Machine-learning estimates, not calculations

* ZrMo<sub>2</sub>O<sub>8</sub> (001) [C2/c] grown on LaRhO<sub>3</sub> (001) [Pnma]: ML-predicted r2SCAN+rVV10 work of separation (WoS) 1.42 J/m2